Read every value below as a machine-learned estimate of what the stated method would give, not as a calculation or measurement. Some random noise has been added.

With ML-estimated r2SCAN meta-GGA, the segregation energy per atom (most stable interface position minus a position inside the semiconductor) for an interface between V3Ge and Si(100) containing one Nb atom in an interstitial position (remark: an idealized interface) is -1.94 eV.
Note on the Rh(111)-on-YF3(010) interface carrying 11.7 Cl atoms per square nanometre (remark: not checked against measurements): relaxed work of separation (impurity left on the energetically preferred surface) with ML-estimated r2SCAN meta-GGA is 0.02 J/m2.
Method: ML-estimated HSE06 hybrid DFT; property: binding energy Eb for neutral defects (energy cost of separating the pair); structure: P on Ti's site next to Pt on Ti's site in rutile TiO2 (P42/mnm); value: 2.6 eV.
Applied to one Hf atom in an interstitial position trapped by the vacancy-centred Se3V cluster in diamond cubic silicon (Fd3̄m) (remark: all defects neutral), ML-estimated HSE06 hybrid DFT gives the interstitial-to-cluster binding energy as 2.07 eV.
Going by ML-estimated r2SCAN meta-GGA, the impurity-modified work of separation for Pt(111) on AlF3(01-12) with Mg at 0.80 monolayer coverage where the two meet (remark: not checked against measurements) should be about 0.8 J/m2.
Here the binding energy of the complex for neutral defects (energy cost of separating the pair) for a Li_i-Ru_Ge pair in zinc-blende GeSi (alloy with ordered site occupancy) is given by ML-estimated HSE06 hybrid DFT as 1.7 eV.
ML-estimated r2SCAN+rVV10 puts the interfacial work of separation for Co(0001) on Y2SiO5(001) with 8.3 H atoms per square nanometre between them (remark: this method failed a lab check: a work of adhesion's change between two substrates) at about 0.9 J/m2.
Note on the defect in α-germanium made by adding the B interstitial to the Be4V complex: trap binding energy (last interstitial only, all species neutral, positive if trapped) with ML-estimated HSE06 hybrid DFT is 2.22 eV.
Entry for a P–C defect pair (P$_{\mathrm{Sc}}$–C$_{\mathrm{O}}$) in cubic Sc$_{2}$O$_{3}$ (Ia-3): ML-estimated HSE06 hybrid DFT pair binding energy for neutral defects (positive means attraction) = about 5.5 eV.
ML-estimated r2SCAN meta-GGA puts the segregation energy (negative when the best interface site is more stable than a site inside the semiconductor) for the Nb interstitial at the Si(110) face beneath a layer of PtGe2 (CaCl2 type) (remark: an idealized interface) at -2.18 eV.
Modelling the Bi(0001)/W-terminated WC(0001) interface after the addition of O at a dose of 3.4e14 cm^-2 (remark: not checked against measurements) with ML-estimated r2SCAN meta-GGA, one finds that the work of separation (relaxed, with the impurity staying on whichever surface gives the lower energy) is about 0.7 J/m2.
